Calculated results with some random noise added

At the approximate hybrid DFT (HSE06) level, a defect pair of a Si-on-Al substitution and a Si-on-Al substitution (SiAl–SiAl) in α-aluminium oxide shows a binding energy of the complex for Fermi level at the valence band maximum (energy released on pairing) of -0.96 eV.
At the approximate hybrid DFT (HSE06) level, a defect pair of a C-on-O substitution and an In-on-Hf substitution (CO–InHf) in monoclinic hafnium dioxide (remark: the host may rearrange around C_O–In_Hf(+2)) shows a charge-state transition level (0/2+) referenced to the VBM of 2.89 eV.
At the approximate hybrid DFT (HSE06) level, a Si vacancy (VSi) in 4H-silicon carbide (remark: v_Si can rearrange into a lower defect) shows an acceptor ionization energy (-/0) of 1.56 eV.